Estimates for ideal, clean interfaces

With surrogate r²SCAN+rVV10, we obtain for a film of cubic MgAg(111) on cubic AcH2(111) a work of separation of 1.39 J/m².

Calculations on a film of monoclinic MgGeO3(110) on tetragonal GeO2(100) with surrogate r²SCAN+rVV10 yield a work of separation of 0.97 J/m².

With surrogate r²SCAN+rVV10, we obtain for thortveitite-structured Y2Si2O7(110) with an AgMg(110) overlayer (remark: this method failed a lab check: a work of adhesion's change between two substrates) a work of separation of 1.05 J/m².

Calculations on a film of monoclinic In2Ge2O7(110) on cubic Ag2O(110) with surrogate r²SCAN+rVV10 yield a work of separation of 1.05 J/m².